Output of a DFT surrogate:

At the ML-r²SCAN level, monoclinic Nd<sub>2</sub>MgPdO<sub>6</sub> [P2<sub>1</sub>/c] shows an elastic constant (C33) of 265 GPa.
According to ML-r2SCAN with spin–orbit coupling, monoclinic K<sub>2</sub>Bi<sub>2</sub>TiSe<sub>6</sub> [C2/m] has a conduction spin splitting coefficient α of 0.0000 eV Å.
At the ML-r²SCAN level, Er4InAl [P4/mmm] shows a states at Fermi level of 0.585 per eV per atom.
At the ML-r2SCAN with spin–orbit coupling level, orthorhombic BaTaO<sub>3</sub>F [Pnma] shows a valence spin splitting coefficient α of 0.0000 eV Å.
At the ML-HSE06 with spin–orbit coupling level, the junction between GaN and In<sub>0.0625</sub>Al<sub>0.875</sub>Ga<sub>0.0625</sub>N, strained to GaN (0001) shows a predicted second layer's gap of 4.66 eV.
According to ML-r²SCAN, monoclinic Sr<sub>2</sub>NiPt [P2<sub>1</sub>/m] has a sunlight absorbed by an opaque piece of 52.1 %.
At the ML-r2SCAN+rVV10 and r2SCAN level, rhombohedral HgZnSeS [R3m] shows an elastic constant (C12) of 49 GPa.
According to ML-r2SCAN+rVV10, a-Zn-Ga-W-Ge-O (cation ratio Zn:Ga:W:Ge = 56:18:14:12) (remark: a learned potential made the glass) has a mean bond length of 1.920 Å.